Estimates for ideal, clean interfaces

1. orthorhombic Cu2SnTe3(010) on a cubic Dy2O3(110) substrate: ML-predicted r2SCAN+rVV10 (remark: this method failed a lab check: work of separation) interface separation energy 0.5 J m⁻²
2. cubic LuMg(100) on a hexagonal MoTe2(0001) substrate: ML-predicted r2SCAN+rVV10 (remark: this method failed a lab check: work of separation) interface separation energy 1.4 J m⁻²
3. hexagonal Os(0001) on a hexagonal Sc5Si3(0001) substrate: ML-predicted r2SCAN+rVV10 interface separation energy 3.8 J m⁻²
4. cubic GaAs(111)A on a trigonal CaMg2Bi2(0001) substrate: ML-predicted r2SCAN+rVV10 interface separation energy 1 J m⁻²
5. rhombohedral Sb(0001) on a tetragonal MgH2(100) substrate: ML-predicted r2SCAN+rVV10 (remark: this method failed a lab check: work of separation) interface separation energy 0.2 J m⁻²
6. tetragonal CuAu(101) on an orthorhombic Sr3P4(100) substrate: ML-predicted r2SCAN+rVV10 (remark: this method failed a lab check: work of separation) interface separation energy 1.6 J m⁻²
7. orthorhombic Ni2Si(101) on an orthorhombic MgB4(100) substrate: ML-predicted r2SCAN+rVV10 (remark: this method failed a lab check: work of separation) interface separation energy 2.4 J m⁻²
8. Cu(001)/SiC(110) (zinc blende structure): ML-predicted r2SCAN+rVV10 (remark: this method failed its lab check) work of interfacial separation per unit area 2.9 J m⁻²